Machine-learning estimates, not calculations

estimated HSE06 run on HfO2 in Pca21, Sn on Hf's site next to Te on O's site (remark: shallow levels aren't counted) finished: +4/+2 charge-state transition energy above the VBM = 1.22 eV